Surrogate-model predictions

Task: estimate the ML-predicted HSE06 result for Mg on Hf's site next to interstitial O in m-HfO2.
Answer: binding energy (positive if they attract) (between neutral defects) 1.41 eV

Q: What does ML-estimated HSE06 give for Zn on La's site next to a vacancy of O in hexagonal La2O3 [P-3m1]?
A: The neutral-state association energy is 3.89 eV.